Estimates from a network trained on simulations (not first-principles results)

| Formula | Functional | Remark | Electron Schottky barrier [eV] |
|---|---|---|---|
| Nb3Os/c-BN (001) interface | ML-r2SCAN with HSE06 band edges | this method failed a lab check | 3.4 |
| TaSi2/O-terminated diamond (001) interface | ML-r2SCAN with HSE06 band edges | this method failed a lab check | 3.0 |
| TiRe on Si(111), with segregated Bi | ML-r2SCAN with HSE06 band edges | this method failed a lab check | 0.3 |
| ScAg/AlN (0001) interface | ML-r2SCAN with HSE06 band edges | this method failed a lab check | 2.9 |
| RhTe2/InAlAs2 (001) interface | ML-r2SCAN with HSE06 band edges | this method failed a lab check | 0.7 |
| Pd3Sn/Si (111) interface, with segregated Hf | ML-r2SCAN with HSE06 band edges | this method failed a lab check | 0.5 |
| Sc3Si5/3C-SiC (001) interface | ML-r2SCAN with HSE06 band edges | this method failed a lab check | 0.1 |
| ScP/F-terminated diamond (001) interface | ML-r2SCAN with HSE06 band edges | this method failed a lab check | 0.9 |
| YGe/GaN (000-1) interface | ML-r2SCAN with HSE06 band edges | this method failed a lab check | 0.7 |
| ScPd2Ga/O-terminated diamond (001) interface | ML-r2SCAN with HSE06 band edges | this method failed a lab check | 3.5 |
| TiOs/InGaAs2 (001) interface | ML-r2SCAN with HSE06 band edges | this method failed a lab check | -0.1 |
| ZrSi on ZnO(10-10) | ML-r2SCAN with HSE06 band edges | this method failed a lab check | -0.2 |
| Ta2Ni/Si (110) interface, with segregated Li | ML-r2SCAN with HSE06 band edges | this method failed a lab check | 0.4 |
| PtSi on GaN(10-10) | ML-r2SCAN with HSE06 band edges | this method failed a lab check | 0.8 |
| PdAs2/4H-SiC (0001) interface | ML-r2SCAN with HSE06 band edges | this method failed a lab check | 1.2 |
| TiSb2/Si (111) interface | ML-r2SCAN with HSE06 band edges | this method failed a lab check | 0.4 |
| Zr2Pd on Si(001) | ML-r2SCAN with HSE06 band edges | this method failed a lab check | 0.3 |
| PdH/ZnTe (001) interface | ML-r2SCAN with HSE06 band edges | this method failed a lab check | 1.1 |
| CrP2/ZnS (110) interface | ML-r2SCAN with HSE06 band edges | this method failed a lab check | 1.6 |
| Ru2B3 on ZnO(10-10) | ML-r2SCAN with HSE06 band edges | this method failed a lab check | -0.1 |
| YPd3/InP (110) interface | ML-r2SCAN with HSE06 band edges | this method failed a lab check | 0.3 |
| VIr/AlGaN2 (000-1) interface | ML-r2SCAN with HSE06 band edges | this method failed a lab check | 1.5 |
| Mg3La/AlGaAs2 (110) interface | ML-r2SCAN with HSE06 band edges | this method failed a lab check | 0.7 |
| CrSi/Si (001) interface, with segregated Li | ML-r2SCAN with HSE06 band edges | this method failed a lab check | 0.5 |
| MoPt2Si3/c-BN (001) interface | ML-r2SCAN with HSE06 band edges | this method failed a lab check | 3.1 |
| Mo3Os on Ga2AsP(001) | ML-r2SCAN with HSE06 band edges | this method failed a lab check | 1.0 |
| MgIn on Si(110) | ML-r2SCAN with HSE06 band edges | this method failed a lab check | 0.6 |
| HfMo2 on Si(111) | ML-r2SCAN with HSE06 band edges | this method failed a lab check | 0.3 |
| Ti2N/GaN (0001) interface | ML-r2SCAN with HSE06 band edges | this method failed a lab check | 0.7 |
| ErAs/AlN (000-1) interface | ML-r2SCAN with HSE06 band edges | this method failed a lab check; 4f levels left out | 2.7 |
| PtSn4/Ge (110) interface | ML-r2SCAN with HSE06 band edges | this method failed a lab check | 0.7 |
| Ta2B/GaN (10-10) interface | ML-r2SCAN with HSE06 band edges | this method failed a lab check | 0.7 |